C2NTa6 (space group P-31m) | ML-r2SCAN, quasi-harmonic to first order | mean linear thermal expansion coefficient at 300 K from r2SCAN 5 ppm/K